We used a machine-learned model to estimate what the named method would give for every value below; these are not calculations or measurements. Some random noise has been added.

Property: bulk-to-interface segregation energy; system: a single Ru interstitial at the interface that Ge(001) forms with Ag (fcc) (remark: an idealized interface); estimated DFT (r2SCAN) value: -1.76 eV.
If estimated DFT (r2SCAN) is used for an interstitial Al atom at the interface of Ge(001) with an overlayer of Ni₂Ge (remark: an idealized interface), the resulting interface segregation energy is -2.0 eV.
The estimated DFT (r2SCAN) number for the bulk-to-interface segregation energy of Te occupying one Si site at the boundary between Si₃Ge(001) and a film of amorphous Ga₂O₃ (remark: an idealized interface; a learned potential made the glass) is -1.2 eV.
For Si substituting for Ge at the boundary between Ge(111) and a film of Mo₃Ge (A15) (remark: an idealized interface), the solute segregation energy (energy with the dopant at its preferred interface site less that with it in the semiconductor) at the estimated DFT (r2SCAN) level of theory is -0.7 eV.
The estimated DFT (r2SCAN) value of the dopant segregation energy (positive if the dopant prefers the semiconductor interior to every interface site) for interstitial Ag at the interface that Si(001) forms with amorphous Hf₂La₂O₇ (remark: an idealized interface; a learned potential made the glass) is -1.6 eV.
Modelling a substitutional Se atom at the interface of Si(111) with an overlayer of V₃Ge (relaxed from COD 1538974) (remark: an idealized interface) with estimated DFT (r2SCAN), one finds that the segregation energy (negative when the best interface site is more stable than a site inside the semiconductor) is about -2.1 eV.
Estimated DFT (r2SCAN) | interstitial Nb at an interface site in the TaSi₂ (CrSi2 type)/Ge(111) stack (remark: an idealized interface) | solute segregation energy (energy with the dopant at its preferred interface site less that with it in the semiconductor) | -3.17 eV
If you need the segregation energy (best interface site versus semiconductor bulk, negative values favour pile-up) for an interstitial H atom at the CaGe/SiGe(001) interface (remark: an idealized interface), estimated DFT (r2SCAN) gives about -1.59 eV.
Within estimated DFT (r2SCAN), the minimum segregation energy (interface minus semiconductor interior, at the most favourable site) for one S atom in an interstitial position at the interface between TaGe₂ and Si(110) (remark: an idealized interface) comes to -2.36 eV.
The estimated DFT (r2SCAN) number for the segregation energy per atom (most stable interface position minus a position inside the semiconductor) of HfGe on Si(001) with Ru at an interstitial site at the interface (remark: an idealized interface) is -2.04 eV.
As for Sn at a site normally held by Si at an interface site in the Mo₂B (relaxed from COD 1511240)/Si(001) stack (remark: an idealized interface), the segregation energy per atom (most stable interface position minus a position inside the semiconductor) with estimated DFT (r2SCAN) comes out at -0.1 eV.
With exchange and correlation described by estimated DFT (r2SCAN), the interfacial segregation energy for As on a host lattice site at the interface that Ge(001) forms with VB (relaxed from COD 2107291) (remark: an idealized interface) is -1.2 eV.
Estimated DFT (r2SCAN) | one B atom in place of a host Ge atom in the interfacial region of W/Ge(110) (remark: an idealized interface) | interface segregation energy (lowest-energy interface site minus semiconductor bulk site) | -0.7 eV
Property: bulk-to-interface transfer energy (dopant energy at the best interface site minus that in the semiconductor); system: substitutional N at the Ge(111) face beneath a layer of ZrSi₂ (remark: an idealized interface); estimated DFT (r2SCAN) value: -3.8 eV.
Method: estimated DFT (r2SCAN); property: solute segregation energy (energy with the dopant at its preferred interface site less that with it in the semiconductor); structure: Sb occupying one Si site placed at the Rh₂Si (Co2Si type)-on-Si(111) interface (remark: an idealized interface); value: about -0.9 eV.
Note on an extra Pt atom between lattice sites located at the Ge(111)/Mo (bcc) boundary (remark: an idealized interface): interfacial segregation energy (energy at the preferred interface site, taking the semiconductor interior as zero) with estimated DFT (r2SCAN) is about -3.0 eV.
What does estimated DFT (r2SCAN) give for the interface segregation energy (referenced to the dopant inside the semiconductor, negative if the best interface site attracts it) of a substitutional Ga atom at the interface of Ge(111) with an overlayer of ZrSi (FeB type) (remark: an idealized interface)? -0.41 eV.
For the minimum segregation energy (interface minus semiconductor interior, at the most favourable site) of P occupying one Si site in the interfacial region of Sr₅Ge₃ (relaxed from COD 8101451)/SiGe(001) (remark: an idealized interface), estimated DFT (r2SCAN) yields about -0.9 eV.
